Crystal, Space group, System, Functional, Remark, Result
triclinic ZnAl2Se3S, No. 1, -, ML-r2SCAN, without LO-TO splitting, top zone-centre optical mode 418 cm⁻¹
tetragonal Pm2Si2O7, No. 128, -, ML-PBE0, without LO-TO splitting, top zone-centre optical mode 1073 cm⁻¹
orthorhombic Bi4Se3O3, No. 26, (013) facet, ML-r²SCAN+D4, -, surface formation energy 0.44 J m-2
amorphous N67Si22B11 at 2.854 g/cm³, -, -, ML-r²SCAN+rVV10, a learned potential made the glass, Young's modulus 271 GPa
orthorhombic Y3Al4ZnAu, No. 47, -, ML-r2SCAN, -, modulus of rigidity (G) 60 GPa
rhombohedral AIS, No. 166, (10-17) facet, ML-r²SCAN+rVV10, -, ionization potential (IP) 5.61 eV
Na5I4Br, C2/c, -, ML-r²SCAN+rVV10, -, effective mass of holes 1.91 m_0
1L GaS in contact with NiSi2(110), -, -, ML-r²SCAN+rVV10, -, unrelaxed work of adhesion 0.31 J m-2
monoclinic KAgCdS2, No. 13, -, ML-HSE06, -, estimated band-gap energy 2.81 eV
Sn2CrSbO6, Fm-3m, -, ML-r²SCAN+U and HSE06, -, static ε_r 66
film of Fm-3m CaF2(111) on P63/m Ca5P3O12F(11-20), -, -, ML-r²SCAN+rVV10 with HSE06 band edges, -, valence band offset E_v(CaF2) − E_v(Ca5P3O12F) -1.94 eV
Ga2O3-doped ZnO glass (8.1 mol% Ga2O3), -, -, ML-r²SCAN+rVV10, a learned potential made the glass, density 5.43 g/cm3